Estimated by a model fitted to DFT

A complex of substitutional Fe on the Sn sublattice and Sr in place of one Sn atom in rutile SnO2 (space group P42/mnm) was studied in estimated HSE06, where its charge-conserving binding energy for Fe_Sn(0) + Sr_Sn(-2) → Fe_Sn–Sr_Sn(-2) equals 0.29 eV.
Within ML-estimated HSE06, the nearest-neighbour configuration of an extra Cu atom between lattice sites and one Be atom in place of a host Al atom in alpha-Al2O3 is found to have a neutral binding energy of 7.64 eV.
Within estimated HSE06, the In vacancy and Be at a site normally held by In on neighbouring sites in bixbyite In2O3 is found to have a binding energy (positive if they attract) (between neutral defects) of 1.2 eV.
The Al-on-Zr substitution and Mn substituting for Zr side by side in HfZrO4 (space group Pc) (an ordered alloy) was studied in estimated HSE06, where its binding energy (positive if they attract) (between neutral defects) equals 0.6 eV.
The +1 state of interstitial Ti in diamond was studied in ML-predicted r2SCAN, where its long-range migration barrier equals 2.14 eV.
Interstitial S in the -2 charge state in rhombohedral LiTaO3 was studied in estimated r2SCAN, where its migration enthalpy equals 1.23 eV.
Within surrogate HSE06, Ti in place of one Hf atom next to interstitial Na in HfO2 (space group Pca21) (remark: shallow levels aren't counted) is found to have a +1/0 transition level relative to the CBM (downward) of 2.64 eV.
B on C's site next to interstitial vanadium (V, which isn't a vacancy) in 4H-SiC (space group P63mc) was studied in ML-HSE (remark: shallow levels aren't counted), where its transition level above valence band (0/-1) equals 3.07 eV.
Within ML-r2SCAN, migration of interstitial Pt in ZrSiO4 (space group I41/amd) (zircon-type, charge +2) is found to have a kinetic barrier to long-range diffusion of 1.06 eV.
Cd on Zr's site next to interstitial vanadium (V, which isn't a vacancy) in monoclinic ZrO2 (space group P21/c) was studied in surrogate HSE06, where its binding energy (Fermi level in the middle of the gap, energy cost of separating the pair) equals 1.76 eV.
The 1NN complex of one Zr atom in place of a host La atom with substitutional Sn on the La site in hexagonal La2O3 (space group P-3m1) was studied in ML-estimated HSE06, where its pair binding energy (Sn_La(-3) + Zr_La(-1) → Sn_La–Zr_La(-4)) equals 0.34 eV.
Within ML-HSE06, Cd substituting for Si paired with Sr at a Si site in beta-Si3N4 (remark: shallow levels aren't counted) is found to have a thermodynamic -1/-2 level above the valence band of 1.86 eV.
The Se_As-Sn_Ga complex in ZB GaAs was studied in ML-predicted HSE06, where its binding energy when E_F lies at mid-gap equals -0.48 eV.
Within ML-estimated r2SCAN, H(i) in charge state -1 in Ga2O3 (space group C2/m) (β-phase) is found to have a hopping barrier for long-range diffusion of 1.05 eV.
Within ML-predicted HSE06, the Bi_Si-O_Ge pair in zinc-blende SiGe (space group F-43m) (an ordered alloy) is found to have a binding energy of the pair in charge state -1 of 1.95 eV.
Ga replacing an O atom paired with substitutional Zn on the Hf sublattice in hafnon, HfSiO4 was studied in surrogate HSE06 (remark: shallow levels aren't counted), where its E(-1/-2) − E_VBM equals 4.34 eV.
Within estimated HSE06, the Be_In-H_i complex in InGaZnO4 (space group P2/m) (an ordered alloy) is found to have an energy gain upon Be_In(+1) + H_i(+1) → Be_In–H_i(+2) of 0.31 eV.
A complex of a V_O vacancy and a Na atom at an interstitial site in bixbyite Y2O3 was studied in ML-predicted HSE06, where its binding energy of the pair in charge state +1 equals 0.47 eV.
Within ML-HSE06, one Y atom in place of a host B atom next to the N vacancy in c-BN is found to have a binding energy for all-neutral constituents of 3.78 eV.
Within estimated HSE06, the Cl_O-H_i complex in α-quartz GeO2 is found to have a binding energy for E_F pinned at mid-gap of -0.51 eV.
Within estimated HSE06, Ga on Al's site next to Ta on Al's site in wurtzite AlN (space group P63mc) is found to have an association energy for Ga_Al(0) + Ta_Al(0) → Ga_Al–Ta_Al(0) of 0.07 eV.
Within ML-estimated HSE06, the K_Si-Be_i pair in diamond cubic Si is found to have a pair binding energy at total charge +2 of 1.36 eV.
Within ML-r2SCAN, Mn on interstitial sites, q = 0 in GaSb (space group F-43m) (zinc-blende) is found to have a migration energy of 0.34 eV.
Ti occupying one Zn site immediately neighbouring the Cl_i defect in zinc-blende ZnS was studied in estimated HSE06, where its binding energy of the neutral pair equals 1.98 eV.